ML-DFT-HSE06 predicts that Cs2Ta7TlSnO22 (space group Cmce) has an estimated E_g^dir of 3.97 eV.
ML-DFT-r2SCAN gives CeLiKO3 (space group P2_1/m) an estimated E_g^dir of 2.54 eV.
ML-DFT-HSE06 predicts that Ga2YLaO6 (space group P31m) has an estimated E_g^dir of 5.20 eV.
ML-DFT-HSE06 predicts that V7Sr12GeBO34 (space group P1) has an estimated E_g^dir of 4.37 eV.
ML-DFT-HSE06 predicts that Cu5Al15AcO31 (space group Pm) has an estimated E_g^dir of 1.59 eV.
ML-HSE06+D3 gives GaLuS2 (space group R-3m) an estimated E_g^dir of 2.79 eV.
ML-DFT-HSE06 gives Sn2Ca3Ba3P6 (space group Pbam) an estimated E_g^dir of 1.13 eV.
ML-r2SCAN+U predicts that TlInPbBr6 (space group P-31c) has an estimated E_g^dir of 2.77 eV.